Estimates for ideal, clean interfaces

film of rhombohedral RbTmO₂ (101̄1) on rhombohedral RbSmO₂ (101̄1) / ML-r2SCAN+rVV10 / work of separation 0.78 J m-2
Pm-3m Ba3SnO(110) on R-3c Ga2O3(01-12) / ML-r2SCAN+rVV10 (remark: this method failed a lab check: work of separation) / work of separation 1.33 J m-2
Ti (0001)/SrO-terminated cubic perovskite-type SrTiO₃ (001) interface / ML-r2SCAN+rVV10 (remark: this method failed a lab check: a work of adhesion's change between two substrates) / work of separation 1.62 J m-2
film of hexagonal Hf₂S (101̄2) on orthorhombic Ir₂Si (001) / ML-r2SCAN+rVV10 / work of separation 5 J m-2
film of hexagonal WSe₂ (0001) on layered hexagonal MgMoN₂ (0001) / ML-r2SCAN+rVV10 / work of separation 0.99 J m-2
Pm-3m Ba3SnO(110) on Cmcm Hf3AlN(010) / ML-r2SCAN+rVV10 / work of separation 1.54 J m-2
Fdd2 Y3Ge5(010) on Pbca HfO2(010) / ML-r2SCAN+rVV10 (remark: this method failed a lab check: work of separation) / work of separation 1.91 J m-2
film of rhombohedral Ni₃Se₂ (112̄0) on hexagonal Sr (0001) / ML-r2SCAN+rVV10 / work of separation 2.05 J m-2
I4/mmm VNi3(112) on R-3 BaSnF6(01-12) / ML-r2SCAN+rVV10 (remark: this method failed a lab check: work of separation) / work of separation 0.79 J m-2
film of orthorhombic Sr₂In₂O₅ (100) on tetragonal AgGaSe₂ (101) / ML-r2SCAN+rVV10 / work of separation 1.75 J m-2
film of orthorhombic Ag₂BaSnSe₄ (001) on monoclinic YNbO₄ (010) / ML-r2SCAN+rVV10 / work of separation 0.5 J m-2
film of cubic MgAg (110) on orthorhombic Zr₃AlN (010) / ML-r2SCAN+rVV10 / work of separation 2.8 J m-2
P42/mnm MoO2(001) on Pcca BiGaO3(100) / ML-r2SCAN+rVV10 (remark: this method failed a lab check: work of separation) / work of separation 1.86 J m-2
film of hexagonal BaAgSb (112̄0) on rhombohedral RbSmS₂ (101̄4) / ML-r2SCAN+rVV10 / work of separation 0.7 J m-2
film of cubic TmAu (111) on cubic CoSi₂ (111) / ML-r2SCAN+rVV10 / work of separation 2.85 J m-2
film of hexagonal Ti₂GaC (0001) on hexagonal Ti (101̄1) / ML-r2SCAN+rVV10 / work of separation 4.37 J m-2
film of MgCu2-type ScNi₂ (100) on tetragonal VNi₃ (001) / ML-r2SCAN+rVV10 / work of separation 4.81 J m-2
film of tetragonal Cr₅B₃ (101) on cubic La (110) / ML-r2SCAN+rVV10 / work of separation 3.51 J m-2
film of orthorhombic CaAg (010) on monoclinic NbSb₂ (201̄) / ML-r2SCAN+rVV10 / work of separation 1.61 J m-2
film of cubic ScAl₃ (111) on rhombohedral PtTe (0001) / ML-r2SCAN+rVV10 / work of separation 1.21 J m-2
film of cubic TiIr₃ (110) on cubic Pd₃Sn (100) / ML-r2SCAN+rVV10 / work of separation 4.42 J m-2
film of orthorhombic NiGe (001) on cubic Li₂S (111) / ML-r2SCAN+rVV10 (remark: this method failed a lab check: work of separation) / work of separation 0.59 J m-2
film of defect chalcopyrite ZnIn₂Te₄ (100) on cubic SrS (100) / ML-r2SCAN+rVV10 / work of separation 0.3 J m-2
F-43m TmNiSb(100) on C2/m SrBi2O4(100) / ML-r2SCAN+rVV10 / work of separation 1 J m-2